Estimated by a model fitted to DFT

compound; case; functional; remark; result
α-Al2O3; complex of a Ga_O substitution and Zr replacing an Al atom; ML-HSE06; shallow levels aren't counted; +2/+1 level relative to the VBM 3.01 eV
baddeleyite-type HfO2; extra Ni atom between lattice sites paired with a vacancy on the O sublattice at nearest-neighbour distance; ML-estimated HSE06; shallow levels aren't counted; 0/-1 level relative to the VBM 4.98 eV
4H-SiC; Pd_C substitution beside a Mg_Si substitution; estimated HSE06; shallow levels aren't counted; +2/+1 ionization level above the VBM 0.55 eV
β-Ga2O3; B_Ga-Be_Ga pair; ML-predicted HSE06; shallow levels aren't counted; ε(0/-1) above the valence band maximum 1.37 eV
wurtzite AlN; Mo at an Al site paired with a S_N substitution; estimated HSE06; shallow levels aren't counted; transition level above valence band (0/-1) 4.94 eV
rock-salt MgO; empty O lattice site as a nearest neighbour of the La-on-Mg substitution; surrogate HSE06; shallow levels aren't counted; +3/+2 level, VBM-referenced 1.95 eV
monoclinic ZrO2; Be at an interstitial site as a nearest neighbour of Cd at a site normally held by Zr; ML-predicted HSE06; shallow levels aren't counted; +2/0 ionization level above the VBM 0.65 eV